crystal, space group, case, method, remark, result
Al(001)/orthorhombic perovskite-type LaGaO3(120) stack, -, -, ML-r²SCAN+rVV10, this method failed a lab check, work of separation W_sep 1.43 J/m²
(11-1)-oriented CrLa2LiO6 surface, P-1, -, ML-r²SCAN+U, -, γ_surf 0.70 J/m²
interface of Mg0.1875Zn0.8125O with In0.1875Ga0.8125N on a (10−10) Al0.625Ga0.375N substrate, -, -, ML-HSE06+SOC, this method failed a lab check, valence band offset E_v(Mg0.1875Zn0.8125O) − E_v(In0.1875Ga0.8125N) -0.30 eV
ordered CaMgZn0.5Cd0.5Te3, P-1, Te-on-Ca antisite defect, ML-hybrid DFT (HSE06), further charges may be stable, (0/+) donor level above the valence band 0.53 eV
amorphous SiO2/HfO2 gate stack with 3.6×10¹⁴ cations/cm² in its TiO_x dipole layer, -, -, ML-DFT (r2SCAN), a learned potential made the glass; this method failed a lab check; the HfO2 is largely crystalline, ΔV_th -0.090 V
BiISr2, I41/amd, "neutral I vacancy, I-rich", ML-r²SCAN+rVV10, -, defect formation energy 3.76 eV
Ag(111)/CrB-type TaB(111) stack, -, -, ML-r²SCAN+rVV10, this method failed a lab check, work of separation W_sep 2.57 J/m²
As6Ca6Ge5O9Zn6, P63/mmc, "interchange of one As atom and one Zn atom, charge: 0", ML-DFT (r2SCAN), -, close anti-site pair energy 3.01 eV
BiFr6K7Na2Sb4, P-6m2, -, ML-r²SCAN+rVV10, without LO-TO splitting, highest optical phonon frequency at Γ 155 cm-1
fergusonite terbium niobate, -, temp. 300 K, ML-r²SCAN+rVV10, -, isotopically pure lattice thermal conductivity 5.2 W/(m·K)
melt-quenched amorphous lanthanum silicon titanium yttrium oxynitride (La0.44Si0.28Ti0.16Y0.12O1.028N0.462), -, -, ML-DFT (r2SCAN), a learned potential made the glass, formation energy E_f -2.78 eV per atom
Fe7Ni7P7Pd7Y2, P31m, -, ML-DFT (PBEsol), -, compression modulus 186 GPa
AlTaO4, P2/c, "Al migration by the vacancy mechanism, charge: 3, path: the easiest", ML-r²SCAN on a learned potential's paths, -, E_mig 2.31 eV
C8H4YO4, P21/c, -, ML-r²SCAN+rVV10, -, effective mass of holes 7.4 m_e
MnIr2, P2/m, (001) surface, ML-RPBE, -, energy of adsorption of OH (GGA-RPBE) 0.44 eV
As2Ce2Cu4O13W, Cc, -, ML-r²SCAN+U and HSE06, -, low-frequency dielectric constant 16.1
Cr2Ir2Sm, I4/mmm, -, ML-DFT (r2SCAN), -, formation enthalpy -0.44 eV per atom
ordered RbKTe0.5S2.5, P42/mnm, temp. 300 K, ML-DFT (r2SCAN), -, isotopically pure lattice thermal conductivity 0.55 W/(m·K)
C12H16N2O, C2, -, ML-r²SCAN+rVV10, -, effective mass of holes 9.0 m_e
Hf2Ti3Zn, P4mm, -, ML-DFT (r2SCAN), -, compression modulus 110 GPa
Co2HfIr, P4/mmm, -, ML-DFT (r2SCAN), -, formation enthalpy -0.39 eV per atom
Lu2O11Ti4, C2/c, Cr-for-Ti substitution, ML-hybrid DFT (HSE06), further charges may be stable, (-/0) acceptor level above the valence band 2.50 eV
(001)-oriented H10Rb4Zn3 surface, Cmce, from the bulk band edges, ML-DFT (r2SCAN), -, IP 4.98 eV
ordered Mg1.5Zn8.5Zr3Cu9, P21/m, -, ML-DFT (r2SCAN), -, G 54 GPa
amorphous Nb55Ge27Co18 oxide, -, -, ML-DFT (r2SCAN), a learned potential made the glass, DC dielectric constant 15.1
(105)-oriented Na2NbO3 surface, Immm, -, ML-DFT (r2SCAN), -, workfunction 2.21 eV
Cs2Sn2Zn3, R-3m, -, ML-DFT (r2SCAN), -, low-frequency dielectric constant 15.2
H2O10Te3, P-1, -, ML-DFT (r2SCAN), -, low-frequency dielectric constant 12.0
(1-10)-oriented Ba2In12Li3Sr surface, P1, -, ML-DFT (r2SCAN), -, workfunction 3.46 eV
BaAuSF, Cmme, K on Ba's site, ML-r²SCAN with HSE06 band edges, further charges may be stable, (-/0) acceptor level above the valence band 0.03 eV
melt-quenched amorphous Si0.32S0.19Ga0.17Se0.17Ge0.15, -, -, ML-r²SCAN+D3, a learned potential made the glass, formation energy E_f -0.27 eV per atom
interface of In0.0625Ga0.9375Sb with In0.875Al0.125As0.625Sb0.375 on a (110) InAs substrate, -, -, ML-HSE06+SOC, this method failed a lab check, conduction band offset E_c(In0.875Al0.125As0.625Sb0.375) − E_c(In0.0625Ga0.9375Sb) -0.54 eV